{"compound": "monoclinic SbSeI", "space_group": "C2/m", "method": "ML-r²SCAN + SOC", "spin splitting ΔE_VB [meV]": 0.00}
{"compound": "orthorhombic Au₁₇Pd₈ZnHf₄", "space_group": "Cmmm", "method": "ML-r2SCAN", "imaginary part of the dielectric constant due to interband transitions at 5 eV": 7.43}
{"compound": "monoclinic Pt₃₆Pd₁₄Fe₃ZnAl₂", "space_group": "C2/m", "method": "ML-r2SCAN", "mass density [g/cc]": 17.4}
{"compound": "monoclinic RuBe₃Sm₃O₁₀", "space_group": "Cm", "method": "ML-r2SCAN", "elastic constant C33 [GPa]": 278}
{"compound": "hexagonal OsCO₄", "space_group": "P6/mmm", "method": "ML-r2SCAN", "elastic constant C44 [GPa]": 30.3}
{"compound": "tetragonal SrHAt", "space_group": "P4/nmm", "method": "ML-r²SCAN + SOC", "conduction band spin splitting parameter α_c [eV Å]": 0.0000}
{"compound": "tetragonal Li₂PbBaO₅", "space_group": "P4/mmm", "method": "ML-r²SCAN+U", "estimated volume deformation potential of the band gap a_V [eV]": -1.53}
{"compound": "C13H10MgFSeO5", "space_group": "P-1", "method": "ML-r²SCAN+rVV10", "energy separation between the two highest valence bands [eV]": 0.059}
{"compound": "orthorhombic Zn₂SiO₄", "space_group": "Pbca", "system": "Auᵢ", "method": "ML-r²SCAN, against HSE06's band edges", "deepest defect energy level (above the VBM or below the CBM, whichever is closer) [eV]": 1.09}
{"compound": "FeKZn2", "space_group": "P4/mmm", "method": "ML-r2SCAN", "lowest plasma frequency ω_p [eV]": 1.70}
{"compound": "La2RhPt", "space_group": "Amm2", "method": "ML-r2SCAN", "elastic constant C44 [GPa]": 23.8}
{"compound": "BaTeO2(SO4)", "space_group": "P1", "method": "ML-r²SCAN shifted to the HSE06 gap", "long-wavelength limit of the optical refractive index n_∞": 1.79}
{"compound": "monoclinic Cu₃Fe₈Ti₆C₆O₄₂", "space_group": "C2/m", "method": "ML-r²SCAN+U", "maximum spin moment within an atomic sphere [Bohr magnetons]": 3.98}
{"compound": "rhombohedral Ni₅Co₂Mg₃La₄Ca", "space_group": "R3m", "method": "ML-r2SCAN", "Pugh ratio (K/G)": 2.69}
{"compound": "KS2", "space_group": "I-42d", "method": "ML-r²SCAN + SOC", "r2SCAN band gap with spin-orbit coupling [eV]": 2.32}
{"compound": "Tl (0001)/B-terminated CuAl2-structured Mo₂B (001) stack", "method": "ML-r²SCAN+rVV10", "remark": "this method failed a lab check", "contact angle (CA) [degrees]": 0}
{"compound": "rhombohedral Hg₃Zr₄Y₃BaSbO₁₉", "space_group": "R-3", "method": "ML-DD-r²SCANH with spin-orbit coupling", "lowest direct band-to-band transition energy minus band gap in DD-r2SCANH [eV]": 0.013}
{"compound": "tetragonal PdYAs₂", "space_group": "P4/nmm", "method": "ML-r2SCAN", "solar-weighted absorptance of an optically thick sample [%]": 36.2}
{"compound": "CaGe2P2", "space_group": "P1", "method": "ML-r²SCAN+rVV10", "atomic volume [Å³ per atom]": 22.2}
{"compound": "rhombohedral Pb₃MgCa₄", "space_group": "R-3m", "method": "ML-r2SCAN", "root-mean-square Fermi velocity [×10⁵ m/s]": 5.54}
{"compound": "triclinic Zn₂ZrTa₂Ti₄", "space_group": "P-1", "method": "ML-r2SCAN", "imaginary part of the dielectric constant due to interband transitions at 5 eV": 8.7}
{"compound": "Sc3Te2Se", "space_group": "I4/mmm", "method": "ML-r²SCAN+rVV10", "imaginary part of the dielectric constant due to interband transitions at 0.5 eV": 33.7}
{"compound": "monoclinic Cu₂Ni₄Sr₃", "space_group": "C2/m", "method": "ML-r2SCAN", "elastic constant C12 [GPa]": 45}
{"compound": "rhombohedral Al₃Ca₃P₅", "space_group": "R-3c", "method": "ML-r²SCAN+rVV10 and r²SCAN", "hole polaron coupling constant (Froehlich alpha)": 0.96}